Approximate values from a learned model for materials that may not exist (not calculations)

ML-r2SCAN meta-GGA gives Ni7 Rh1 Si8 (Pm3̄m, #221) a compression modulus of 200 GPa.
ML-DFT-LDA gives Ba4 Ga1 Sb3 Sr6 (Pmmm, #47) a compression modulus of 26.6 GPa.
ML-r2SCAN meta-GGA gives S1 Sb2 Ti6 (P6̄2m, #189) a compression modulus of 129 GPa.
ML-r²SCAN+rVV10 predicts that Ca1 Pt1 Sc1 (Pnma, #62) has a compression modulus of 73 GPa.
ML-r2SCAN meta-GGA gives As2 Cr2 Fe2 Ni5 P3 (I4̄m2, #119) a compression modulus of 141 GPa.
ML-r²SCAN+rVV10 predicts that ordered Rb₂NiTe₂.₅S₀.₅ (P2₁, #4) has a compression modulus of 21.3 GPa.
ML-r2SCAN meta-GGA gives Cu1 Mo6 Ni1 (Cmcm, #63) a compression modulus of 257 GPa.
ML-DFT (PBEsol) gives ZrTi12Zn3Cu33Rh3 (Pm-3m) a compression modulus of 165 GPa.
ML-r2SCAN meta-GGA gives Er8 O18 Rb6 (P1̄, #2) a compression modulus of 77 GPa.
ML-r2SCAN meta-GGA gives CaHf4O9 (I-4) a compression modulus of 197 GPa.
ML-DFT-LDA predicts that Ag1 Cu1 Sc2 Ti1 Zn17 (R3m, #160) has a compression modulus of 114 GPa.
ML-r²SCAN+rVV10 gives LuBe2(BO3)2(OH) (C2) a compression modulus of 157 GPa.
ML-r2SCAN meta-GGA predicts that Au1 Ge13 Ni17 P1 (Pm, #6) has a compression modulus of 159 GPa.
ML-r2SCAN meta-GGA gives Pd25 Si2 Sn3 Te3 (P4̄, #81) a compression modulus of 155 GPa.
ML-r2SCAN meta-GGA gives Ba1 Cu2 Gd1 O5 (P4/mmm, #123) a compression modulus of 140 GPa.
ML-r²SCAN+rVV10 predicts that Ca2 O4 (C2/m, #12) has a compression modulus of 104 GPa.
ML-r²SCAN+rVV10 predicts that Au3 Ca1 Ir2 Sb2 (P4̄m2, #115) has a compression modulus of 126 GPa.
ML-r2SCAN meta-GGA gives TiTaAl2 (P4/mmm) a compression modulus of 142 GPa.
ML-DFT (PBEsol) gives Nb3 O8 Sn1 (Pmmm, #47) a compression modulus of 189 GPa.
ML-r²SCAN+rVV10 gives Ag1 Cl2 O8 Se1 (C2/m, #12) a compression modulus of 28.8 GPa.
ML-DFT (PBEsol) predicts that Al1 Cr3 Te6 (I4₁/amd, #141) has a compression modulus of 49.6 GPa.
ML-r2SCAN meta-GGA predicts that Ti3Ni8Rh (R-3m) has a compression modulus of 210 GPa.
ML-r²SCAN+U gives SrNd2Mn2O7 (C2/m) a compression modulus of 157 GPa.
ML-r2SCAN meta-GGA predicts that Ge2 Se1 (Cmcm, #63) has a compression modulus of 30.5 GPa.